Surrogate-model predictions for known or invented materials (not simulated directly):

[ML-r²SCAN+rVV10 with HSE06 band edges] CsF(100)/Ta2O5(111) junction: band offset VBM(film) − VBM(substrate) = -0.69 eV
[an ML model of a learned potential] amorphous As25Ga36Se39: ρ = 4.60 g/cc
[ML-HSE06+SOC] interface of In0.375Al0.625As0.5625P0.4375 with Al0.6875Ga0.3125As0.5625P0.4375 grown on InP(001) (remark: this method failed a lab check): band offset VBM(first layer) − VBM(second layer) = -0.11 eV
[ML-r²SCAN with HSE06 band edges] TaPt3 on O-terminated diamond(001) (remark: this method failed a lab check): n-SBH = 3.09 eV
[ML-r²SCAN+D3] amorphous As58Mg4Se19Te19 (remark: a learned potential made the glass): predicted bandgap energy with band tails omitted = 1.30 eV
[an ML model of a dielectric-dependent hybrid+SOC] β-Al0.75In0.25GaO3/β-AlGaO3 on β-Al0.5In0.25Ga1.25O3(−201) (remark: this method failed a lab check): band offset CBM(second layer) − CBM(first layer) = 0.26 eV
[ML-r²SCAN with HSE06 band edges] interface between Ti2Ga and 4H-SiC(000-1) (remark: this method failed a lab check): n-SBH = 0.90 eV
[ML-r²SCAN and HSE06] DyGaO3 [R-3]: static dielectric constant ε0 = 17.1